Estimated by a model fitted to DFT

formula, theory, remark, work of separation [J/m2]
Ti5Al2C3(0001) on potassium peroxide (111), ML-estimated r2SCAN+rVV10, this method failed a lab check: work of separation, 0.43
ScPd3(100) on Zr3O(0001), ML-estimated r2SCAN+rVV10, -, 4.52
iron(110) on copper dialuminide (101), ML-estimated r2SCAN+rVV10, -, 3.81
P-3m1 Ni2In3(0001) on P312 SrGeTeO6(11-22), ML-estimated r2SCAN+rVV10, this method failed a lab check: work of separation, 1.56
LaMg3(111) on potassium fluoride (100), ML-estimated r2SCAN+rVV10, this method failed a lab check: work of separation, 0.48
Ti2AlC(0001) on xenon(100), ML-estimated r2SCAN+rVV10, this method failed a lab check: work of separation, 0.18
neodymium orthoborate (100) on beryllium selenide (100), ML-estimated r2SCAN+rVV10, -, 1.19
MgBe2N2(0001) on mercuric fluoride (111), ML-estimated r2SCAN+rVV10, -, 1.6
Ta6S(10-1) on titanium trialuminide (112), ML-estimated r2SCAN+rVV10, -, 3.21
Bi2Al4O9(100) on ruthenium monosilicide (110), ML-estimated r2SCAN+rVV10, -, 0.6
R-3m RbLuSe2(10-11) on Pna21 MgSiN2(100), ML-estimated r2SCAN+rVV10, -, 0.6
P42/mnm SnO2(100) on I4/mcm RbN3(100), ML-estimated r2SCAN+rVV10, -, 0.4
tantalum disulfide (0001) on thorium diselenide (001), ML-estimated r2SCAN+rVV10, this method failed a lab check: work of separation, 0.74
hafnium nitride (100) on A15 tungsten(100), ML-estimated r2SCAN+rVV10, -, 3.53
Na2PtO2(011) on silver aluminum telluride (101), ML-estimated r2SCAN+rVV10, -, 0.35
Pt3Ge(101) on calcium carbonate (10-14), ML-estimated r2SCAN+rVV10, this method failed a lab check: work of separation, 0.68
LuRh2(111) on LaMg2(100), ML-estimated r2SCAN+rVV10, -, 3.48
rhenium(0001) on gold(III) oxide (010), ML-estimated r2SCAN+rVV10, this method failed a lab check: work of separation, 5.18
niobium digermanide (10-10) on RbLuSe2(10-11), ML-estimated r2SCAN+rVV10, this method failed a lab check: work of separation, 0.88
P63/mmc V2GaC(0001) on Pnma CuSbS2(001), ML-estimated r2SCAN+rVV10, this method failed a lab check: work of separation, 3.26
TaIr3(111) on Ir3Si(101), ML-estimated r2SCAN+rVV10, -, 5.73
dicalcium silicate (100) on Ba2ZrS4(001), ML-estimated r2SCAN+rVV10, -, 0.91
P4/mmm NbIr(110) on Fm-3m HfC(100), ML-estimated r2SCAN+rVV10, -, 3.47
niobium diboride (11-20) on TiGa3(112), ML-estimated r2SCAN+rVV10, -, 3.32
Zr5Te4(110) on hexagonal carbon(0001), ML-estimated r2SCAN+rVV10, -, 0.42
TmAu(111) on iridium(111), ML-estimated r2SCAN+rVV10, -, 3.85
indium monotelluride (100) on FeCo(110), ML-estimated r2SCAN+rVV10, -, 1.77
hexagonal carbon(0001) on cubic germanium telluride (110), ML-estimated r2SCAN+rVV10, this method failed a lab check: work of separation, 0.34
zinc monoantimonide (010) on strontium orthotitanate (001), ML-estimated r2SCAN+rVV10, -, 0.44
YCo5(11-21) on body-centered cubic tungsten(100), ML-estimated r2SCAN+rVV10, -, 4.92
Co2FeGa(100) on chromium(110), ML-estimated r2SCAN+rVV10, -, 4.02
Pm-3m TbMg(100) on I4/mmm TiAl3(101), ML-estimated r2SCAN+rVV10, -, 2.73